# Learned estimates of DFT results for possibly hypothetical materials (not first-principles results)

| crystal | space group | system | theory | remark | result |
|---|---|---|---|---|---|
| Ba3Ge2Si2 | Immm | neutral Ba vacancy, Ba-rich | ML-DFT (r2SCAN) | - | formation energy 2.05 eV |
| YH2/Ge(110) Schottky junction | - | - | ML-DFT (r2SCAN) | - | interface energy 0.25 J/m² |
| LaPtNbO6 | Pna21 | - | ML-DFT (r2SCAN) | - | bulk modulus 178 GPa |
| amorphous Ge6Se79Te15 | - | - | ML-r2SCAN+rVV10 | a learned potential made the glass | density 4.50 g/cm³ |
| Ir(111) on Y2Si2O7(110) (thortveitite structure) | - | - | ML-r2SCAN+rVV10 with HSE06 band edges | - | electron barrier 3.00 eV |
| Fm-3m SrCl2(111) on Pnma Ca2GeO4(101) | - | - | ML-r2SCAN+rVV10 | this method failed a lab check | work of separation 0.68 J/m² |
| Na2Cu(SeO4)2 | P-1 | - | ML-r2SCAN+U | - | formation energy -1.22 eV/atom |
| Sc4Pt2RhCu | R-3m | - | ML-DFT (r2SCAN) | - | plasma frequency 4.94 eV |